Estimated by a model fitted to DFT

Within ML-predicted HSE06, Br on P's site next to O on P's site in zinc-blende GaP (F-43m) (remark: shallow levels aren't counted) is found to have a (0/-) defect level above the top of the valence band of 2 eV. Within estimated HSE06, Fe on Zr's site next to Sc on Zr's site in monoclinic ZrO2 (P21/c) (remark: shallow levels aren't counted) is found to have a (-/2-) defect level above the top of the valence band of 1.49 eV. Within ML-predicted HSE06, As on the O site neighboring Lu on the Hf site in o-HfO2 (Pca21) (remark: shallow levels aren't counted) is found to have a (2+/0) defect level above the top of the valence band of 2.33 eV. Within ML-estimated HSE06, C on Si's site next to H on Si's site in zinc-blende SiGe (F-43m) (an ordered alloy) (remark: shallow levels aren't counted) is found to have a (2-/3-) defect level above the top of the valence band of 0.91 eV. Within ML-estimated HSE06, a substitutional N impurity neighboring Fe in an interstitial position in diamond cubic Si (remark: shallow levels aren't counted) is found to have a (0/-) defect level above the top of the valence band of 1.1 eV. Within surrogate HSE06, Li on the Zn site neighboring Sr on the Zn site in wurtzite ZnO (P63mc) (remark: shallow levels aren't counted) is found to have a (0/-) defect level above the top of the valence band of 0.36 eV. Within ML-HSE06, Be on Si's site next to Lu on Si's site in Si2N2O (Cmc21) (remark: shallow levels aren't counted) is found to have a (-/2-) defect level above the top of the valence band of 2.16 eV. Within estimated HSE06, Mg on the Sn site neighboring Li in an interstitial position in alpha-SnO (remark: shallow levels aren't counted) is found to have a (+/-) defect level above the top of the valence band of 0.19 eV. Within ML-HSE06, Sc on the Ga site neighboring interstitial N in α-GaN (remark: shallow levels aren't counted) is found to have a (+/0) defect level above the top of the valence band of 1.69 eV. Within ML-HSE06, P on Si's site next to interstitial Cu in α-quartz SiO2 (P3221) (remark: shallow levels aren't counted) is found to have a (3+/2+) defect level above the top of the valence band of 0.64 eV. Sn on the La site neighboring Sr on the La site in A-type La2O3 was studied in ML-HSE06 (remark: shallow levels aren't counted), where its (2-/4-) defect level above the top of the valence band equals 4.98 eV. Within ML-predicted HSE06, Ga on the O site neighboring Ti on the Hf site in zircon-type HfSiO4 (remark: shallow levels aren't counted) is found to have a (3+/2+) defect level above the top of the valence band of 2.57 eV. Sc on the In site neighboring an In vacancy in ZB InP was studied in surrogate HSE06 (remark: shallow levels aren't counted), where its (0/-) defect level above the top of the valence band equals 0.59 eV. Within surrogate HSE06, Re on the Al site neighboring an Al vacancy in α-Al2O3 (remark: shallow levels aren't counted) is found to have a (-/2-) defect level above the top of the valence band of 4.24 eV. Within surrogate HSE06, B on La's site next to interstitial vanadium (V, which isn't a vacancy) in rhombohedral LaAlO3 (R-3c) (remark: shallow levels aren't counted) is found to have a (3+/2+) defect level above the top of the valence band of 2.58 eV. Within ML-HSE06, B on the Zr site neighboring Cu in an interstitial position in HfZrO4 (Pc) (atomically ordered alloy) (remark: shallow levels aren't counted) is found to have a (+/0) defect level above the top of the valence band of 2.78 eV. Within ML-estimated HSE06, Se on the O site neighboring interstitial O in β-Ga2O3 (C2/m) (remark: shallow levels aren't counted) is found to have a (2+/0) defect level above the top of the valence band of 1.95 eV. Within ML-HSE06, Cl on the N site neighboring interstitial Al in wurtzite AlN (P63mc) (remark: shallow levels aren't counted) is found to have a (0/-) defect level above the top of the valence band of 5.21 eV. Within ML-estimated HSE06, Ga on the F site neighboring Co in an interstitial position in fluorite CaF2 (remark: shallow levels aren't counted) is found to have a (3+/2+) defect level above the top of the valence band of 4 eV. Within ML-predicted HSE06, As on the Ga site neighboring I on the O site in InGaZnO4 (P2/m) (atomically ordered alloy) (remark: shallow levels aren't counted) is found to have a (3+/+) defect level above the top of the valence band of 2.1 eV. Within ML-HSE06, Cr in an interstitial position neighboring Li in an interstitial position in zinc-blende BN (remark: shallow levels aren't counted) is found to have a (0/-) defect level above the top of the valence band of 5.72 eV. Li on Si's site next to a vacancy of Si in beta-Si3N4 (P63/m) was studied in ML-HSE06 (remark: shallow levels aren't counted), where its (0/-) defect level above the top of the valence band equals 1.14 eV. A vacancy of C next to interstitial K in C (Fd-3m) was studied in surrogate HSE06 (remark: shallow levels aren't counted), where its (+/0) defect level above the top of the valence band equals 0.91 eV. C on the O site neighboring Zn on the Mg site in rock-salt MgO was studied in ML-predicted HSE06 (remark: shallow levels aren't counted), where its (2+/0) defect level above the top of the valence band equals 2.42 eV.